amorphous Co74B11Ta15
functional: ML-r2SCAN meta-GGA
remark: a learned potential made the glass
mass density (ρ): 10.65 g/cm^3

non-crystalline Ta–Ti–Zr–O (14.8 at.% Ta, 8 at.% Ti, 8 at.% Zr and 69.1 at.% O)
functional: ML-r²SCAN+rVV10
remark: a learned potential made the glass
mass density (ρ): 6.37 g/cm^3

amorphous In42Ga32Ca15Zr11 oxide
functional: ML-r²SCAN+rVV10
remark: a learned potential made the glass
mass density (ρ): 5.64 g/cm^3

non-crystalline Y–Sr–O–N (38.4 at.% Y, 3.8 at.% Sr, 50.9 at.% O and 6.9 at.% N)
functional: ML-r²SCAN+rVV10
remark: a learned potential made the glass
mass density (ρ): 4.97 g/cm^3

non-crystalline AsTeSe (atomic ratio As:Te:Se = 17:13:70)
functional: ML-r²SCAN+rVV10
remark: a learned potential made the glass
mass density (ρ): 4.55 g/cm^3

amorphous Ga60Co40 oxide
functional: ML-r²SCAN+rVV10
remark: a learned potential made the glass
mass density (ρ): 5.30 g/cm^3

amorphous In25As6Te69
functional: ML-r²SCAN+rVV10
remark: a learned potential made the glass
mass density (ρ): 5.71 g/cm^3

non-crystalline Zr–Nb–O (24 at.% Zr, 8 at.% Nb and 68 at.% O)
functional: ML-r²SCAN+rVV10
remark: a learned potential made the glass
mass density (ρ): 5.33 g/cm^3

amorphous La62B38 oxide
functional: ML-r²SCAN+rVV10
remark: a learned potential made the glass
mass density (ρ): 5.32 g/cm^3

amorphous Ni59Bi41 oxide
functional: ML-r²SCAN+rVV10
remark: a learned potential made the glass
mass density (ρ): 7.63 g/cm^3

non-crystalline AsTeSe (atomic ratio As:Te:Se = 44:26:30)
functional: ML-r²SCAN+rVV10
remark: a learned potential made the glass
mass density (ρ): 4.88 g/cm^3

non-crystalline Ca–Zr–O (23.5 at.% Ca, 17.7 at.% Zr and 58.8 at.% O)
functional: ML-r²SCAN+rVV10
remark: a learned potential made the glass
mass density (ρ): 4.07 g/cm^3

amorphous Ga73Si20Y7 oxide
functional: ML-r²SCAN+rVV10
remark: a learned potential made the glass
mass density (ρ): 4.54 g/cm^3

non-crystalline Ti–P–Ga–O (17.1 at.% Ti, 10.7 at.% P, 4.5 at.% Ga and 67.7 at.% O)
functional: ML-r²SCAN+rVV10
remark: a learned potential made the glass
mass density (ρ): 3.38 g/cm^3

non-crystalline Al–Sr–Si–O (29.8 at.% Al, 6 at.% Sr, 4.4 at.% Si and 59.7 at.% O)
functional: ML-r²SCAN+rVV10
remark: a learned potential made the glass
mass density (ρ): 3.22 g/cm^3

non-crystalline Hf–Zr–Al–O–N (18.1 at.% Hf, 14.1 at.% Zr, 7.1 at.% Al, 32.2 at.% O and 28.5 at.% N)
functional: ML-r²SCAN+rVV10
remark: a learned potential made the glass
mass density (ρ): 7.41 g/cm^3

non-crystalline AsTeSe (atomic ratio As:Te:Se = 61:15:24)
functional: ML-r²SCAN+rVV10
remark: a learned potential made the glass
mass density (ρ): 4.81 g/cm^3

non-crystalline Hf–P–Al–O (14.5 at.% Hf, 12 at.% P, 5.8 at.% Al and 67.7 at.% O)
functional: ML-r²SCAN+rVV10
remark: a learned potential made the glass
mass density (ρ): 5.38 g/cm^3

non-crystalline Al–La–B–O–N (26.9 at.% Al, 16.7 at.% La, 2.8 at.% B, 22 at.% O and 31.7 at.% N)
functional: ML-r²SCAN+rVV10
remark: a learned potential made the glass
mass density (ρ): 4.61 g/cm^3

amorphous Si10Se39As51
functional: ML-r²SCAN+rVV10
remark: a learned potential made the glass
mass density (ρ): 4.18 g/cm^3

non-crystalline Hf–La–Si–O (20.1 at.% Hf, 12 at.% La, 3.2 at.% Si and 64.7 at.% O)
functional: ML-r²SCAN+rVV10
remark: a learned potential made the glass
mass density (ρ): 7.66 g/cm^3

amorphous As37Ge27Si9Se27
functional: ML-r²SCAN+rVV10
remark: a learned potential made the glass
mass density (ρ): 4.54 g/cm^3

non-crystalline Ga–Hf–Sn–O (24.7 at.% Ga, 8.6 at.% Hf, 4.1 at.% Sn and 62.5 at.% O)
functional: ML-r²SCAN+rVV10
remark: a learned potential made the glass
mass density (ρ): 6.51 g/cm^3

non-crystalline SiTeS (atomic ratio Si:Te:S = 9:67:24)
functional: ML-r²SCAN+rVV10
remark: a learned potential made the glass
mass density (ρ): 4.74 g/cm^3